Approximate values from a learned model for materials that may not exist:

With ML-r2SCAN+U shifted to the HSE06 gap, we obtain for LiCrF4 (lithium chromium fluoride) (No. 25) a threshold energy for direct absorption of 10 per micrometer of 7.09 eV.
Calculations on CdSiN2 (I-42d) with ML-r2SCAN shifted to the HSE06 gap yield a threshold energy for direct absorption of 10 per micrometer of 4.54 eV.
Calculations on Rb3Tl(SeO3)2 (No. 164) with ML-r2SCAN shifted to the HSE06 gap yield a threshold energy for direct absorption of 10 per micrometer of 4.59 eV.
With ML-r2SCAN+U shifted to the HSE06 gap, we obtain for BaZnF6 (barium zinc fluoride) (No. 31) a threshold energy for direct absorption of 10 per micrometer of 2.32 eV.
With ML-r2SCAN+rVV10 shifted to the HSE06 gap, we obtain for C10H12BrNO2 (No. 4) a threshold energy for direct absorption of 10 per micrometer of 4.92 eV.
Calculations on C3H9NO3S (No. 19) with ML-r2SCAN+rVV10 shifted to the HSE06 gap yield a threshold energy for direct absorption of 10 per micrometer of 8.52 eV.
Calculations on Tl2ThBr5Cl (I4mm) with ML-r2SCAN+rVV10 shifted to the HSE06 gap yield a threshold energy for direct absorption of 10 per micrometer of 4.95 eV.
With ML-r2SCAN shifted to the HSE06 gap, we obtain for TiCuIn intermetallic (No. 216) a threshold energy for direct absorption of 10 per micrometer of 1.05 eV.
Calculations on BaLa2Te4 (barium lanthanum telluride) (No. 62) with ML-r2SCAN+rVV10 shifted to the HSE06 gap yield a threshold energy for direct absorption of 10 per micrometer of 2.65 eV.
Calculations on LiLa4V9PtO29 (No. 72) with ML-r2SCAN shifted to the HSE06 gap yield a threshold energy for direct absorption of 10 per micrometer of 2.95 eV.
Calculations on Na2AgYI6 (sodium silver yttrium iodide) (No. 146) with ML-r2SCAN+rVV10 shifted to the HSE06 gap yield a threshold energy for direct absorption of 10 per micrometer of 4.21 eV.
With ML-r2SCAN+rVV10 shifted to the HSE06 gap, we obtain for Cu(H2AsO2)2 (No. 61) a threshold energy for direct absorption of 10 per micrometer of 4.62 eV.
Calculations on KYCuCl5 (potassium yttrium copper chloride) (No. 15) with ML-r2SCAN+rVV10 shifted to the HSE06 gap yield a threshold energy for direct absorption of 10 per micrometer of 4.72 eV.
With ML-r2SCAN+rVV10 shifted to the HSE06 gap, we obtain for C13H15CrO3 (P-1) a threshold energy for direct absorption of 10 per micrometer of 3.77 eV.
Calculations on WSi2O7 (P4bm) with ML-r2SCAN+rVV10 shifted to the HSE06 gap yield a threshold energy for direct absorption of 10 per micrometer of 5.11 eV.
With ML-r2SCAN shifted to the HSE06 gap, we obtain for K4CaU3O12 (potassium calcium uranium oxide) (No. 229) a threshold energy for direct absorption of 10 per micrometer of 4.45 eV.
Calculations on Ca4Zr4O11 (calcium zirconium oxide) (No. 6) with ML-r2SCAN shifted to the HSE06 gap yield a threshold energy for direct absorption of 10 per micrometer of 1.83 eV.
With ML-r2SCAN+rVV10 shifted to the HSE06 gap, we obtain for Li2Tl2SiTe4 (No. 42) a threshold energy for direct absorption of 10 per micrometer of 2.29 eV.
Calculations on CsMnBi intermetallic (No. 129) with ML-r2SCAN+rVV10 shifted to the HSE06 gap yield a threshold energy for direct absorption of 10 per micrometer of 1.93 eV.
With ML-r2SCAN+rVV10 shifted to the HSE06 gap, we obtain for SnSbTeSI (No. 166) a threshold energy for direct absorption of 10 per micrometer of 1.74 eV.
With ML-r2SCAN+U+rVV10 shifted to the HSE06 gap, we obtain for KCdEuF6 (potassium cadmium europium fluoride) (No. 163) a threshold energy for direct absorption of 10 per micrometer of 7.57 eV.
With ML-r2SCAN shifted to the HSE06 gap, we obtain for NdCeS2Te (No. 107) a threshold energy for direct absorption of 10 per micrometer of 3.69 eV.
Calculations on BaYAgSe2O (No. 63) with ML-r2SCAN+rVV10 shifted to the HSE06 gap yield a threshold energy for direct absorption of 10 per micrometer of 3.63 eV.
Calculations on Rb3Sb2Cu4Br13 (Pn-3) with ML-r2SCAN+rVV10 shifted to the HSE06 gap yield a threshold energy for direct absorption of 10 per micrometer of 2.72 eV.
Calculations on ordered Na0.25Li0.75NdS2O8 (No. 14) with ML-r2SCAN shifted to the HSE06 gap yield a threshold energy for direct absorption of 10 per micrometer of 7.90 eV.
With ML-r2SCAN shifted to the HSE06 gap, we obtain for Ba9Mg3Fe2N10 (P63/mcm) a threshold energy for direct absorption of 10 per micrometer of 1.92 eV.
With ML-r2SCAN shifted to the HSE06 gap, we obtain for Hg2CeTcO6 (mercury cerium technetium oxide) (No. 225) a threshold energy for direct absorption of 10 per micrometer of 1.80 eV.
Calculations on K2PaNp2S6 (potassium protactinium neptunium sulfide) (No. 12) with ML-r2SCAN+rVV10 shifted to the HSE06 gap yield a threshold energy for direct absorption of 10 per micrometer of 2.02 eV.
Calculations on Ca5Zr3F22 (calcium zirconium fluoride) (No. 18) with ML-r2SCAN shifted to the HSE06 gap yield a threshold energy for direct absorption of 10 per micrometer of 8.70 eV.
With ML-r2SCAN+rVV10 shifted to the HSE06 gap, we obtain for KB12N12(N3) (P1) a threshold energy for direct absorption of 10 per micrometer of 5.59 eV.
Calculations on ordered YSi0.5Ge0.5Te3 (No. 194) with ML-r2SCAN shifted to the HSE06 gap yield a threshold energy for direct absorption of 10 per micrometer of 1.82 eV.
Calculations on S6O11Br2 (No. 63) with ML-r2SCAN+rVV10 shifted to the HSE06 gap yield a threshold energy for direct absorption of 10 per micrometer of 3.99 eV.